β-Al0.25In0.25Ga1.5O3/β-Al1.5Ga0.5O3 heterostructure, strained to β-Ga2O3 (001) | an ML model of a dielectric-dependent hybrid+SOC (remark: this method failed a lab check) | conduction band discontinuity ΔE_c (positive if higher in β-Al1.5Ga0.5O3) 1.25 eV
gallium niobium tungsten sulfide (GaNbWS5) (P3) | ML-r²SCAN+D4 | shear modulus G 25.0 GPa
scandium beryllium sulfide (Sc2BeS4) (I-4m2), (100) surface | ML-r²SCAN+rVV10 | E_surf 0.67 J m-2
Pm-3m Sc3InN(100) on Fm-3m BaSe(100) | ML-r²SCAN+rVV10 with HSE06 band edges (remark: this method failed a lab check) | Schottky barrier Φ_n 0.12 eV
La-Y-Rh-Pd compound LaYRhPd (Amm2), (015) surface | ML-r2SCAN meta-GGA | E_surf 1.04 J m-2
Ca2SnO4(010) contacted by Ag(111) | ML-r²SCAN+rVV10 with HSE06 band edges (remark: this method failed a lab check) | Schottky barrier Φ_n 1.48 eV
RuOs3YPr3Cl24 (P21/c) | ML-r2SCAN meta-GGA | hole effective mass 15.9 m_0
CsGe3As3 (Pmn21) | ML-r2SCAN meta-GGA | high-frequency dielectric constant ε_∞ (r2SCAN) 8.9
a-ZrO2–Al2O3 (91.9 mol% ZrO2, 8.1 mol% Al2O3) | ML-r²SCAN with HSE06's shift (remark: a learned potential made the glass; this method failed a lab check) | estimated optical gap E_opt from Tauc extrapolation 5.15 eV
BeMgSiS4 (P-4) | ML-r2SCAN meta-GGA | Tr(κ_L)/3 of the isotopically pure material at 300 K (BTE, r2SCAN functional) 13.6 W/(m·K)
Ge/Al0.5Ga0.5As0.375Sb0.625 heterostructure, strained to InP (001) | ML-HSE06+SOC (remark: this method failed a lab check) | valence band discontinuity ΔE_v (positive if higher in Ge) 0.40 eV
U-Al-Sn compound UAlSn (Pnma), (212) surface | ML-r2SCAN meta-GGA | WF 3.82 eV
film of Cu3Au(111) on InTaO4(−111) | ML-r²SCAN+rVV10 (remark: this method failed a lab check) | interface separation energy 1.06 J m-2
CrKP2SeS6 (C2) | ML-r²SCAN and r²SCAN+rVV10 | static dielectric constant κ 8.7
a-SiO2/a-HfO2 interface with Ce–Na oxide interlayer (cation ratio 75:25) | ML-r2SCAN meta-GGA (remark: a learned potential made the glass; this method failed a lab check; the HfO2 is largely crystalline) | threshold voltage shift ΔV_th -0.714 V
a-La2O3–K2O–HfO2 (74.1 mol% La2O3, 11.1 mol% K2O, 14.8 mol% HfO2) | ML-r²SCAN with HSE06's shift (remark: a learned potential made the glass; this method failed a lab check) | estimated optical gap E_opt from Tauc extrapolation 4.82 eV